Output of a DFT surrogate for known or invented materials (not calculations).

[ML-r2SCAN+rVV10 with HSE06 band edges] Nb(110) on La2SiO5(100) (X1 oxyorthosilicate structure): electron barrier = 1.8 eV
[ML-r2SCAN+rVV10 with HSE06 band edges] Ce(001)/CaF2(110) (fluorite structure) stack: electron barrier = 2.3 eV
[ML-r2SCAN+rVV10 with HSE06 band edges] Cu(111)/CaZrO3(001) (orthorhombic perovskite structure) stack: electron barrier = 1.9 eV
[ML-r2SCAN+rVV10 with HSE06 band edges] Hf(0001) on YF3(001) (β-YF3 structure): electron barrier = 3.1 eV
[ML-r2SCAN+rVV10 with HSE06 band edges] CoAl(110)/SrO(110) (rock salt structure) stack: electron barrier = 1.5 eV
[ML-r2SCAN+rVV10 with HSE06 band edges] CuPd(110)/K-terminated KMgF3(001) (cubic perovskite structure) stack: electron barrier = 5.6 eV
[ML-r2SCAN+rVV10 with HSE06 band edges] Cr(110)/Si3N4(10−10) (α-silicon nitride structure) stack: electron barrier = 3.6 eV
[ML-r2SCAN+rVV10 with HSE06 band edges] Co(0001)/PbWO4(101) (scheelite structure) stack: electron barrier = 1.9 eV